{"formula": "hexagonal Sr(SH)Br", "sg": "P63mc", "xc": "ML-r2SCAN+rVV10", "hole mass [m_e]": 2.72}